{"compound": "amorphous Si0.56La0.37Y0.07O0.927N0.568", "method": "ML-r2SCAN+rVV10", "remark": "a learned potential made the glass", "mass density ρm [g cm⁻³]": 4.59}
{"compound": "amorphous Sb18Al10Te40Se32", "method": "ML-r2SCAN+rVV10", "remark": "a learned potential made the glass", "mass density ρm [g cm⁻³]": 5.24}
{"compound": "amorphous 51.4GeO2-21.9HfO2-9.3Ga2O3-17.5SiO2 (mol%)", "method": "ML-r2SCAN+rVV10", "remark": "a learned potential made the glass", "mass density ρm [g cm⁻³]": 4.81}
{"compound": "amorphous 24.2In2O3-39.8WO3-27.3PbO-8.7SiO2 (mol%)", "method": "ML-r2SCAN+rVV10", "remark": "a learned potential made the glass", "mass density ρm [g cm⁻³]": 6.80}
{"compound": "amorphous Cu53Hf47 oxide", "method": "ML-r2SCAN+rVV10", "remark": "a learned potential made the glass", "mass density ρm [g cm⁻³]": 8.02}
{"compound": "amorphous Ta55Co26Al10Si9", "method": "ML-DFT (r2SCAN)", "remark": "a learned potential made the glass", "mass density ρm [g cm⁻³]": 13.07}
{"compound": "amorphous 60.3GeO2-11.7La2O3-20.1SiO2-7.8MgO (mol%)", "method": "ML-r2SCAN+rVV10", "remark": "a learned potential made the glass", "mass density ρm [g cm⁻³]": 4.39}
{"compound": "amorphous W54La35Si11 oxide", "method": "ML-r2SCAN+rVV10", "remark": "a learned potential made the glass", "mass density ρm [g cm⁻³]": 5.85}
{"compound": "amorphous Si38S27Se21Te14", "method": "ML-r2SCAN+rVV10", "remark": "a learned potential made the glass", "mass density ρm [g cm⁻³]": 2.90}
{"compound": "amorphous 73.4SnO2-26.6Bi2O3 (mol%)", "method": "ML-r2SCAN+rVV10", "remark": "a learned potential made the glass", "mass density ρm [g cm⁻³]": 7.40}
{"compound": "amorphous Y68Ti32", "method": "ML-DFT (r2SCAN)", "remark": "a learned potential made the glass", "mass density ρm [g cm⁻³]": 4.50}
{"compound": "amorphous Co91Zr9", "method": "ML-DFT (r2SCAN)", "remark": "a learned potential made the glass", "mass density ρm [g cm⁻³]": 8.64}
{"compound": "amorphous Sb24Ge9Se67", "method": "ML-r2SCAN+rVV10", "remark": "a learned potential made the glass", "mass density ρm [g cm⁻³]": 4.83}
{"compound": "amorphous 88SiO2-12GeO2 (mol%)", "method": "ML-r2SCAN+rVV10", "remark": "a learned potential made the glass", "mass density ρm [g cm⁻³]": 2.40}
{"compound": "amorphous 67.1CaO-17.6Al2O3-15.3SiO2 (mol%)", "method": "ML-r2SCAN+rVV10", "remark": "a learned potential made the glass", "mass density ρm [g cm⁻³]": 2.92}
{"compound": "amorphous Fe63Al37 oxynitride with 54% N", "method": "ML-r2SCAN+rVV10", "remark": "a learned potential made the glass", "mass density ρm [g cm⁻³]": 4.44}